Machine-learning estimates, not calculations

compound & method & remark & ideal work of separation [J/m^2] \\
\hline
P6222 NbGe2(0001) on Pnma SrCO3(001) & ML-estimated r2SCAN+rVV10 & this method failed a lab check: work of separation & 0.75 \\
Nb$_{3}$Sn(110)/TiIr$_{3}$(100) & ML-estimated r2SCAN+rVV10 & - & 5.64 \\
P-3m1 HfTe2(0001) on Fd-3m C(110) & ML-estimated r2SCAN+rVV10 & this method failed a lab check: work of separation & 0.51 \\
CuZn(110) on Mo-ended Mo3Si(110) (A15 structure) & ML-estimated r2SCAN+rVV10 & this method has passed no lab check, and failed one on pairs that react & 4.1 \\
LaZn(110)/FePd(101) & ML-estimated r2SCAN+rVV10 & - & 2.82 \\
Ag$_{2}$ZnSnS$_{4}$(001)/CaZrO$_{3}$(100) & ML-estimated r2SCAN+rVV10 & - & 0.56 \\
hexagonal Co(0001)/KPrS$_{2}$(10-14) & ML-estimated r2SCAN+rVV10 & this method failed a lab check: work of separation & 1.19 \\
Na(110) deposited on scheelite-type SrMoO$_{4}$(001) & ML-estimated r2SCAN+rVV10 & this method failed a lab check: a work of adhesion's change between two substrates & 0.51 \\
HfH$_{2}$(101)/K$_{3}$OI(100) & ML-estimated r2SCAN+rVV10 & this method failed a lab check: work of separation & 1.01 \\
BAsO$_{4}$(100)/AlTaO$_{4}$(010) & ML-estimated r2SCAN+rVV10 & - & 0.66 \\
Pnma Nb2C(011) on I4/mmm NbGa3(001) & ML-estimated r2SCAN+rVV10 & - & 2.98 \\
I4/mmm Pt2Si(100) on Pnma CoB(001) & ML-estimated r2SCAN+rVV10 & - & 3.7 \\
MoN(11-20)/ScAl$_{3}$C$_{3}$(0001) & ML-estimated r2SCAN+rVV10 & this method failed a lab check: work of separation & 2.19 \\
KBrO$_{3}$(11-20)/BiOF(001) & ML-estimated r2SCAN+rVV10 & - & 0.45 \\
BaMoO$_{3}$(110)/LiC(101) & ML-estimated r2SCAN+rVV10 & this method failed a lab check: work of separation & 0.6 \\
Fd-3m LiGa(111) on P-3m1 Rb2PtC2(10-10) & ML-estimated r2SCAN+rVV10 & this method failed a lab check: work of separation & 0.26 \\
Y$_{3}$Ge$_{5}$(001)/WC(10-10) & ML-estimated r2SCAN+rVV10 & - & 2.85 \\
BaNbO$_{3}$(100)/Ga$_{2}$Te$_{5}$(121) & ML-estimated r2SCAN+rVV10 & this method failed a lab check: work of separation & 1.21 \\
Fd-3m YIr2(111) on Fm-3m Ni(111) & ML-estimated r2SCAN+rVV10 & - & 3.58 \\
LaS(100)/δ-NbN(100) & ML-estimated r2SCAN+rVV10 & - & 1.18 \\
Ni$_{2}$Si(100)/MgSiN$_{2}$(010) & ML-estimated r2SCAN+rVV10 & this method failed a lab check: work of separation & 2.37 \\
P21/m TaSe3(10-1) on R-3m PtTe(0001) & ML-estimated r2SCAN+rVV10 & - & 0.32 \\
PtSn$_{2}$(111)/RbLuS$_{2}$(10-14) & ML-estimated r2SCAN+rVV10 & this method failed a lab check: work of separation & 0.5 \\
Pt$_{3}$Te$_{4}$(0001)/ScAl$_{3}$(100) & ML-estimated r2SCAN+rVV10 & - & 1.19 \\
Ca(111) deposited on scheelite-type BaWO$_{4}$(001) & ML-estimated r2SCAN+rVV10 & this method failed a lab check: a work of adhesion's change between two substrates & 0.92 \\
Pt$_{2}$B(10-10)/Co$_{2}$MnSn(110) & ML-estimated r2SCAN+rVV10 & - & 3.46 \\
P4/nmm HfSiS(001) on P4/mmm MnPd(001) & ML-estimated r2SCAN+rVV10 & - & 1.63 \\
CoSn(0001)/V$_{6}$C$_{5}$(0001) & ML-estimated r2SCAN+rVV10 & - & 5.32 \\
Mo$_{2}$N(001)/WB(001) & ML-estimated r2SCAN+rVV10 & - & 4.45 \\
LaZn$_{5}$(10-10)/Li$_{2}$S(110) & ML-estimated r2SCAN+rVV10 & this method failed a lab check: work of separation & 1.25 \\
Fm-3m NbN(100) on Cmc21 WP2(021) & ML-estimated r2SCAN+rVV10 & - & 1.85 \\
Ba(110) on GaN(11−20) (wurtzite structure) & ML-estimated r2SCAN+rVV10 & this method failed its lab check & 1.48 \\